Estimates, from a fitted model

Columns: ML-estimated band-gap energy [eV]; ML-estimated Debye temperature θ_D [K]
Na$_3$Ag$_3$PS$_5$Cl 2.72, 216
Cu$_3$Cd$_2$Al$_3$S$_8$ 2.67, 305
Mn$_{0.96}$Zn$_{0.04}$PSe$_3$ 2.38, 195
Cd$_{0.98}$Hg$_{0.02}$Se 1.60, 180
CaCu$_{0.95}$Ag$_{0.05}$P 1.60, 403
InZnCuS$_3$ 2.04, 287
GaAs0.46P0.54 2.02, 388
Be$_{1.8}$Hg$_{0.2}$SnSe$_4$ 1.82, 253